Machine-learning estimates, not calculations

{"formula": "ferroelectric orthorhombic HfO2", "case": "nearest-neighbor pair of a Cu interstitial and P substituting for Hf", "xc": "surrogate HSE06", "association energy for P_Hf(+1) + Cu_i(+3) → P_Hf–Cu_i(+4) [eV]": 0.75}
{"formula": "4H-SiC", "sg": "P63mc", "case": "Ge_Si-Ru_Si pair", "xc": "surrogate HSE06", "binding energy (positive if they attract) (Ge_Si(0) + Ru_Si(+1) → Ge_Si–Ru_Si(+1)) [eV]": -0.01}
{"formula": "α-quartz GeO2", "case": "one Zn atom in place of a host Ge atom and the In-on-Ge substitution on neighbouring sites", "xc": "ML-predicted HSE06", "binding energy (positive if they attract) (In_Ge(0) + Zn_Ge(+1) → In_Ge–Zn_Ge(+1)) [eV]": 1.29}
{"formula": "monoclinic ZrO2", "case": "single Sr atom replacing Zr and a single S atom replacing O side by side", "xc": "estimated HSE06", "remark": "shallow levels aren't counted", "thermodynamic 0/-2 level above the valence band [eV]": 2.46}